A machine-learned model estimated all of the following values to approximate the stated functional; they are not calculations or measurements. Some random noise has been added.

The ML-HSE06 data give the E_bind (neutral pair from neutral constituents, energy cost of separating the pair) for a Cd substitutional next to a Ru substitutional in Si-I as about 0.3 eV.
For reference, the ML-HSE06 complex binding energy (isolated defects minus complex) for neutral pair from neutral constituents for a nearest-neighbor Ru$_{Ge}$–N$_{Si}$ pair in zinc-blende SiGe (F-43m, No. 216, chemically ordered alloy) is 1.5 eV.
Based on ML-HSE06, the sequential binding energy (energy with which the preformed neutral cluster holds one further neutral interstitial) for a single Ti interstitial bound to a complex of one vacancy and four Sn on adjoining lattice sites in α-germanium is estimated at 2.0 eV.
The pair binding energy (neutral defects, > 0 is attractive) for a Sn$_\text{Si}$-Sc$_\text{Ge}$ pair in zinc-blende SiGe (atomically ordered alloy), according to ML-HSE06, is 0.7 eV.
Modelling Ca on Ge's site next to interstitial Nb in zinc-blende SiGe (F-43m, an ordered alloy) with ML-HSE06, one finds that the E_b (neutral pair from neutral constituents, > 0 is attractive) is 2.11 eV.
The value we adopt for the ML-HSE06 binding energy (positive if they attract) (between neutral defects) of Mn on Si's site next to Sc on Si's site in diamond cubic Si (Fd-3m) is about 2.0 eV.
Note that the ML-HSE06 E_bind (positive if bound) for neutral defects for the calcium–strontium complex (CaSi–SrGe) in zinc-blende SiGe (ordered alloy structure) is 2.5 eV.
The short answer is that the ML-HSE06 binding energy for neutral defects (positive if bound) for interstitial nitrogen adjacent to a substitutional scandium impurity at the germanium site (N<sub>i</sub>–Sc<sub>Ge</sub>) in zincblende SiGe (No. 216, chemically ordered alloy) is 2.39 eV.
The predicted interstitial detachment energy (cost of moving the added interstitial far from the cluster, all species neutral) for an extra B atom between lattice sites held at the Ga2V cluster in diamond cubic Si (Fd-3m), using ML-HSE06, is 5.7 eV.
